Values estimated by a neural network for real and hypothetical materials (not calculations)

With ML-r2SCAN meta-GGA, we obtain for La4RuGa [C2/c] a predicted band gap Eg of 0.0 eV.
With ML-r2SCAN meta-GGA, we obtain for LiZrON [Pmmn] an isotope-pure κph at T = 300 K, averaged over directions (BTE, r2SCAN) of 8 W/m·K.
With ML-GW (G0W0 from r2SCAN), we obtain for SnP2O6Br2 [P-3] a predicted band gap Eg of 6.2 eV.
Calculations on Ga/Sn site exchange in intermetallic Li2GaSn [Fm-3m] (charge: 0) with ML-r2SCAN meta-GGA yield a formation energy of a close antisite pair of 0.1 eV.
With ML-HSE06 hybrid DFT, we obtain for substitutional chromium on the aluminum site (Cr_Al) in andalusite (Al2SiO5) (remark: further charges may be stable) a (−1/0) defect level above the top of the valence band of 5.5 eV.
With ML-r2SCAN, from the Fermi surface, we obtain for the gallium zirconium nitride GaZr3N2 [P6_3/mmc] an average plasma frequency ωp of 3.0 eV.
With ML-r2SCAN+rVV10, we obtain for Ca3GaN3 [P63/m] an elastic shear modulus of 57 GPa.
Calculations on a (132)-oriented surface of intermetallic Sc6CoAg5 [Cmmm] with ML-r2SCAN meta-GGA yield a workfunction of 3.6 eV.
With ML-r2SCAN+rVV10 with HSE06 band edges, we obtain for Cl on Se's site in AgScP2Se6 [P-31c] (in the growth that favours it most) (remark: further charges may be stable) a formation energy (EF = Eg/2) of 1.1 eV.
Calculations on amorphous Co53B28Ca19 with ML-r2SCAN meta-GGA (remark: a learned potential made the glass; the modulus is about 15% above a fully relaxed glass's) yield a tensile modulus of 100 GPa.
With ML-r2SCAN+rVV10, we obtain for the (31-1) surface of LiZn2InSeS3 [P2/m] an ionization potential of 6.2 eV.
With ML-HSE06 with spin–orbit coupling, we obtain for the In0.125Al0.0625Ga0.8125Sb/In0.25Al0.75As0.4375Sb0.5625 interface on InAs(001) (remark: this method failed a lab check) a CBM of In0.25Al0.75As0.4375Sb0.5625 relative to In0.125Al0.0625Ga0.8125Sb of 0.3 eV.
Calculations on Cs3NbTeS3 [Pm] with ML-r2SCAN+rVV10 yield a bulk modulus B of 15 GPa.
With ML-r2SCAN meta-GGA, we obtain for nickel containing dissolved lanthanum at 600 kelvin a segregation free energy at grain boundaries (ΔF_seg) of -2.2 eV.
With ML-r2SCAN+rVV10 with HSE06 band edges, we obtain for NiAs(10-10) [P6_3/mmc] on a LiO(10-10) [P6_3/mmc] substrate, lattice match 3 (remark: this method failed a lab check) a ΦBn of 3.3 eV.
Calculations on CrMo2S4 [P-3m1] with ML-r2SCAN meta-GGA yield a predicted band gap Eg of 0.0 eV.